Estimated by a model fitted to DFT

## m-HfO2, substitutional Be on the Hf sublattice next to P in place of one Hf atom
estimated HSE06 results
remark: shallow levels aren't counted
thermodynamic charge transition level (-3/-5) from the valence band: 5.48 eV